## glassy Si<sub>0.58</sub>Al<sub>0.31</sub>La<sub>0.11</sub>O<sub>1.79</sub>
an ML model of a learned potential results
mass density (ρ): 2.85 g/cc

## glassy In<sub>0.46</sub>Ga<sub>0.39</sub>Zn<sub>0.12</sub>Zr<sub>0.03</sub>O<sub>1.455</sub>
ML-r²SCAN results
remark: a learned potential made the glass
static dielectric constant: 14.4

## PtSeS (101) in P4, #75, from the bulk band edges
ML-HSE06 results
valence band maximum below the vacuum level: 6.12 eV

## Si–Ta–Ti–O glass (20.4 at.% Si, 8.6 at.% Ta, 2.9 at.% Ti and 68.1 at.% O)
ML-r²SCAN results
remark: a learned potential made the glass
ΔE<sub>form</sub>: -2.94 eV atom⁻¹

## V<sub>2</sub>Ta<sub>2</sub>Ba<sub>5</sub>O<sub>15</sub> (101) in P-42m, #111
ML-r²SCAN results
valence band maximum below the vacuum level: 5.16 eV

## beta-cobalt, dilute Ti dopant
ML-r²SCAN results
solution energy relative to the elemental solute: -0.80 eV

## amorphous Pt35Al35Ti30 oxide
ML-r2SCAN+rVV10 results
remark: a learned potential made the glass
per-atom formation energy: -2.62 eV atom⁻¹

## Cr3Rh in P63/mmc, (11-20) surface
ML-r²SCAN results
surface formation energy: 2.20 J/m2